In0.375Ga0.625As/Al0.3125Ga0.6875As on In0.25Al0.75As(001) by ML-HSE06 + spin-orbit coupling (remark: this method failed a lab check) -> valence band step from Al₀.₃₁₂₅Ga₀.₆₈₇₅As to In₀.₃₇₅Ga₀.₆₂₅As 0.14 eV